Predictions of a model fitted to DFT for possibly hypothetical materials (not calculations).

When Al and Ga on each other's sites in Ga7AlAs8 in F-43m (charge: 0) is calculated with ML-DFT-r2SCAN, the formation energy of a close antisite pair is -0.05 eV.
When B and K on each other's sites in K3BN2 in R-3c (charge: 0) is calculated with ML-DFT-r2SCAN, the formation energy of a close antisite pair is 4.70 eV.
When Cu and Ge on each other's sites in RhCuGe2 in P4/nmm (charge: 0) is calculated with ML-DFT-r2SCAN, the formation energy of a close antisite pair is 0.97 eV.
We ran ML-DFT-r2SCAN on the Pd–V exchange defect in Sc₄VPd intermetallic in C2/m (charge: 0) and found that its formation energy of a close antisite pair is 0.22 eV.
We ran ML-DFT-r2SCAN on a pair of Co_Au and Au_Co antisite defects in Co₃Au intermetallic in Fm-3m (charge: 0) and found that its formation energy of a close antisite pair is 0.04 eV.
We ran ML-DFT-r2SCAN on a pair of Sc_Ni and Ni_Sc antisite defects in MgCu2-type Ni₂Sc (charge: 0) and found that its formation energy of a close antisite pair is 2.05 eV.
When Te and Tm on each other's sites in TmBiTe3 in P21/m (charge: 0) is calculated with ML-DFT-r2SCAN, the formation energy of a close antisite pair is 3.32 eV.
When a pair of Tl_Ni and Ni_Tl antisite defects in Ni₂TlP₂ (nickel thallium phosphide) in I4/mmm (charge: 0) is calculated with ML-DFT-r2SCAN, the formation energy of a close antisite pair is 2.87 eV.
When a pair of Sc_S and S_Sc antisite defects in SnScAgSeS₂ in Cmcm (charge: 0) is calculated with ML-r²SCAN+rVV10, the formation energy of a close antisite pair is 4.74 eV.
When Sb and Cu on each other's sites in CuSbO3F in P-1 (charge: 0) is calculated with ML-DFT-r2SCAN, the formation energy of a close antisite pair is 2.66 eV.
When a pair of Rh_Sr and Sr_Rh antisite defects in SrRh₂Al₁₀ intermetallic in Cmcm (charge: 0) is calculated with ML-DFT-r2SCAN, the formation energy of a close antisite pair is 3.43 eV.
We ran ML-DFT-r2SCAN on Sc and Se on each other's sites in Sc6SeO12 in R-3 (charge: 0) and found that its formation energy of a close antisite pair is 1.84 eV.
We ran ML-DFT-r2SCAN on Si and Cs on each other's sites in CsAu3Si2 in P6/mmm (charge: 0) and found that its formation energy of a close antisite pair is 2.96 eV.
We ran ML-r²SCAN+rVV10 on Na and Mg on each other's sites in NaCuMgTe2 in P3m1 (charge: 0) and found that its formation energy of a close antisite pair is 0.66 eV.
When a pair of Hf_Ge and Ge_Hf antisite defects in hafnium germanate (HfGeO₄) in P-3 (charge: 0) is calculated with ML-DFT-r2SCAN, the formation energy of a close antisite pair is 1.83 eV.
We ran ML-r²SCAN+rVV10 on a pair of S_Ge and Ge_S antisite defects in GeSiS₃ in P2₁/c (charge: 0) and found that its formation energy of a close antisite pair is 3.47 eV.
We ran ML-DFT-r2SCAN on a pair of Ge_Cu and Cu_Ge antisite defects in CaCu₆Ge₂ (calcium copper germanide) in P4/mmm (charge: 0) and found that its formation energy of a close antisite pair is 0.84 eV.
We ran ML-DFT-r2SCAN on In and Ti on each other's sites in TiAg2In in Fm-3m (charge: 0) and found that its formation energy of a close antisite pair is 1.05 eV.
When a pair of Si_Ti and Ti_Si antisite defects in Ti₃SiO₈ in I-42m (charge: 0) is calculated with ML-DFT-r2SCAN, the formation energy of a close antisite pair is 0.44 eV.
When B and Co on each other's sites in Co5B16 in Pmma (charge: 0) is calculated with ML-DFT-r2SCAN, the formation energy of a close antisite pair is 3.01 eV.
When Na and Co on each other's sites in K2Na4Co2O5 in P42/mnm (charge: 0) is calculated with ML-r²SCAN+U, the formation energy of a close antisite pair is 1.20 eV.
When a pair of Al_Y and Y_Al antisite defects in YAl₃P₄ (yttrium aluminum phosphide) in Cm (charge: 0) is calculated with ML-DFT-r2SCAN, the formation energy of a close antisite pair is -0.69 eV.
When a pair of C_Y and Y_C antisite defects in Y₆Pt₂C (yttrium platinum carbide) in P2₁/c (charge: 0) is calculated with ML-DFT-r2SCAN, the formation energy of a close antisite pair is 6.47 eV.
When a pair of Au_In and In_Au antisite defects in Sr₃In₃Pd₃Au₄ intermetallic in P4/mbm (charge: 0) is calculated with ML-DFT-r2SCAN, the formation energy of a close antisite pair is 0.37 eV.
When a pair of Pd_Ag and Ag_Pd antisite defects in Sr₄PdAg₃ intermetallic in Pmm2 (charge: 0) is calculated with ML-DFT-r2SCAN, the formation energy of a close antisite pair is 0.10 eV.
We ran ML-DFT-r2SCAN on B and S on each other's sites in S3B in Pnma (charge: 0) and found that its formation energy of a close antisite pair is 3.86 eV.
We ran ML-DFT-r2SCAN on a pair of Ag_Cu and Cu_Ag antisite defects in BaAgCuSe₂ (barium silver copper selenide) in Pnma (charge: 0) and found that its formation energy of a close antisite pair is 0.23 eV.
We ran ML-DFT-r2SCAN on In and Ba on each other's sites in Ba6PdPtIn in P312 (charge: 0) and found that its formation energy of a close antisite pair is 1.44 eV.
When a pair of Al_Sc and Sc_Al antisite defects in Sc₄Al₂O₉ (scandium aluminum oxide) in P2₁/c (charge: 0) is calculated with ML-DFT-r2SCAN, the formation energy of a close antisite pair is 0.96 eV.
When a pair of Al_Ga and Ga_Al antisite defects in Ga₃AlN₄ (gallium aluminum nitride) in Cm (charge: 0) is calculated with ML-DFT-r2SCAN, the formation energy of a close antisite pair is -0.11 eV.
When Ag and Rh on each other's sites in Sc5Rh4Ag in P4/mmm (charge: 0) is calculated with ML-DFT-r2SCAN, the formation energy of a close antisite pair is 0.08 eV.
When a pair of Bi_Sb and Sb_Bi antisite defects in Bi₃Sb₃S₁₁ in Pn-3 (charge: 0) is calculated with ML-DFT-r2SCAN, the formation energy of a close antisite pair is -0.01 eV.